Crystal  Symmetry  Case  Theory  Remark  Result
monolayer PdS2 on Bi(0001)  -  -  ML-r²SCAN+rVV10 with HSE06 band edges  this method failed a lab check  Schottky barrier Φn 0.43 eV
R-3m KPrTe2(10-14) on Pnma Bi2S3(100)  -  -  ML-r²SCAN+rVV10 with HSE06 band edges  4f levels left out  Ev(KPrTe2) - Ev(Bi2S3) 1.19 eV
amorphous Al24Si15Se61  -  -  ML-r²SCAN+rVV10  a learned potential made the glass  E 27.8 GPa
KNa3Ag2P2  Pm, monoclinic  neutral vacant P site, P-rich  ML-r²SCAN+rVV10  -  formation energy E_f 2.52 eV
Ca3Al2Si2  P4mm, tetragonal  -  ML-r²SCAN  without LO-TO splitting  maximum zone-center phonon frequency (no LO-TO splitting) 403 cm-1
Ta4Ir5Ga  Pmmm, orthorhombic  -  ML-r²SCAN  -  estimated band-gap energy 0.00 eV
Hf2Nb2Rh  P6/m  -  ML-r²SCAN  -  plasma frequency 3.14 eV
monoclinic tungsten trioxide-type WO3 (−101) with a Ti (0001) overlayer  -  -  ML-r²SCAN+rVV10 with HSE06 band edges  -  Schottky barrier Φn 0.00 eV
SnGe2Si  I-42d, tetragonal  temperature: 300  ML-r²SCAN  -  direction-averaged phonon thermal conductivity of the isotopically pure crystal at 300 K from the Boltzmann transport equation with r2SCAN 35 W m⁻¹ K⁻¹
Y9ZnTaW5S32  P2, monoclinic  temperature: 300  ML-r²SCAN  -  direction-averaged phonon thermal conductivity of the isotopically pure crystal at 300 K from the Boltzmann transport equation with r2SCAN 1.21 W m⁻¹ K⁻¹
Ir(001) on AlF3(11−20) (rhombohedral trifluoride structure)  -  -  ML-r²SCAN+rVV10 with HSE06 band edges  -  Schottky barrier Φn 2.74 eV
CoGeZn  Pnma, orthorhombic  -  ML-r²SCAN  -  electrical resistivity at 300 K 25.0 μΩ cm